Formula	Space group	System	Functional	Specific surface energy [J/m2]
(001) SnGaNi6 surface	#123	-	ML-DFT-r2SCAN	1.86
(10-10) RuY8 surface	#189	-	ML-DFT-PBEsol	0.99
(112) Ca12Sr surface	#139	-	ML-DFT-r2SCAN	0.50
K5Au7Al5Te19	P3m1	(0001) surface	ML-r²SCAN+rVV10	0.22